{"compound": "tetragonal CuSc2O4", "space_group": "I41/amd, tetragonal", "method": "ML-r²SCAN", "mean phonon frequency [cm-1]": 347}
{"compound": "Rb2LaAcSe4", "space_group": "P21", "method": "ML-r2SCAN+rVV10", "mean phonon frequency [cm-1]": 101}
{"compound": "rhombohedral Ga3ScO6", "space_group": "R-3, rhombohedral", "method": "ML-r²SCAN", "mean phonon frequency [cm-1]": 379}
{"compound": "Mg4B6O12Te", "space_group": "I-43m", "method": "ML-r²SCAN", "mean phonon frequency [cm-1]": 578}
{"compound": "LaO2", "space_group": "P-1", "method": "ML-r²SCAN", "mean phonon frequency [cm-1]": 277}
{"compound": "monoclinic Ag4CdFe2SnO8", "space_group": "C2/m, monoclinic", "method": "ML-r²SCAN", "mean phonon frequency [cm-1]": 292}
{"compound": "orthorhombic CaRu2O5", "space_group": "Cmc21, orthorhombic", "method": "ML-r2SCAN+U", "mean phonon frequency [cm-1]": 365}
{"compound": "tetragonal Na2PtN2", "space_group": "I4/mmm, tetragonal", "method": "ML-r²SCAN", "mean phonon frequency [cm-1]": 309}
{"compound": "InH4MoAs3S6", "space_group": "R3", "method": "ML-r²SCAN", "mean phonon frequency [cm-1]": 463}
{"compound": "monoclinic titanium pyrophosphate (TiP2O7)", "space_group": "P21, monoclinic", "method": "ML-r2SCAN+U", "mean phonon frequency [cm-1]": 530}
{"compound": "NiAl2O4", "space_group": "I41/amd", "method": "ML-r²SCAN", "mean phonon frequency [cm-1]": 451}
{"compound": "orthorhombic ErRhO3", "space_group": "Pnma, orthorhombic", "method": "ML-r²SCAN", "mean phonon frequency [cm-1]": 347}